Estimates for ideal, clean interfaces

Task: estimate the ML-r²SCAN+rVV10 result for P4/mmm CoPt(001) on Pm-3m MgAu(100).
Answer: work of separation 3.09 J/m²

Task: estimate the ML-r²SCAN+rVV10 result for P6/mmm NbAu2(10-10) on P63/mmc YSF(0001) (remark: this method failed a lab check: work of separation).
Answer: work of separation 1.36 J/m²

Task: estimate the ML-r²SCAN+rVV10 result for ZrSi2(001) covered by CuPd(110) (remark: this method has passed no lab check, and failed one on pairs that react).
Answer: work of separation 3.51 J/m²

Q: What does ML-r²SCAN+rVV10 give for MnPd(001) [P4/mmm] with a Ni3Sn4(001) [C2/m] overlayer?
A: The work of separation is 3.53 J/m².